Compound	Symmetry	Case	Theory	Remark	Result
Si0.42Se0.36Ge0.22 glass	-	-	ML-r2SCAN with HSE06's shift	a learned potential made the glass; this method failed a lab check	predicted Tauc gap 1.23 eV
zinc titanium oxide (Zn3Ti3O8)	P1	neutral V_{Zn}, Zn-rich limit	ML-r2SCAN+U	-	energy of formation 0.26 eV
sodium bismuth sulfide (NaBiS2)	P2/c	-	ML-r2SCAN+rVV10	-	shear modulus G 26.8 GPa
zinc platinum sulfide (ZnPt4S5)	I-4m2	-	ML-r2SCAN	-	predicted band gap Eg 0.88 eV
K0.5Ag0.5SbO3/Y0.5Bi0.5ScO3 on Ba0.5Ca0.5HfO3(001)	-	-	an ML model of a dielectric-dependent hybrid + spin-orbit coupling	this method failed a lab check	VBO (K0.5Ag0.5SbO3 relative to Y0.5Bi0.5ScO3) -0.36 eV
SrZr0.75Ti0.25O3/Ba0.5Pb0.5HfO3 on PbHfO3(001)	-	-	an ML model of a dielectric-dependent hybrid + spin-orbit coupling	this method failed a lab check	VBO (SrZr0.75Ti0.25O3 relative to Ba0.5Pb0.5HfO3) -0.68 eV
V3Ge/β-Ga2O3(100)	-	-	ML-r2SCAN with HSE06 band edges	this method failed a lab check	barrier height ΦBn 0.28 eV
calciotantite (Ta4CaO11)	-	Ca/Ta site exchange, charge: 0	ML-r2SCAN	-	defect formation energy E_form of a closely spaced antisite pair 3.66 eV
Mn-Au-Al compound MnAu3Al2	Cmmm	-	ML-r2SCAN	-	predicted band gap Eg 0.00 eV
Th2Fe2Cu3Sb3	Pmmn	-	ML-r2SCAN	-	shear modulus G 47.9 GPa
Pb5ZnGa6S15	Ama2	Zn vacancy, in the growth that favours it most	ML-r2SCAN+rVV10 with HSE06 band edges	further charges may be stable	E_form (EF at midgap) 0.39 eV
NiCa3Si2O8(01-15) slab	R-3m	-	ML-r2SCAN+U	-	surface energy per unit area 1.23 J/m²
actinium scandium uranium oxide (AcScUO6)	P-31c	-	ML-r2SCAN	-	E_form -3.62 eV per atom
Pnma NiSi(011) on top of Fdd2 Ba3P4(010)	-	-	ML-r2SCAN+rVV10 with HSE06 band edges	this method failed a lab check	barrier height ΦBn 0.42 eV
R-3m LiRhO2(0001)/P41212 MgAs4(101) stack	-	-	ML-r2SCAN+rVV10 with HSE06 band edges	-	VBO (LiRhO2 relative to MgAs4) -1.09 eV
β-Al0.75In0.5Ga0.75O3/β-(Al0.625Ga0.375)2O3 heterojunction on β-Al0.5Ga1.5O3(010)	-	-	an ML model of a dielectric-dependent hybrid + spin-orbit coupling	this method failed a lab check	CBO (β-Al1.25Ga0.75O3 relative to β-Al0.75In0.5Ga0.75O3) 1.45 eV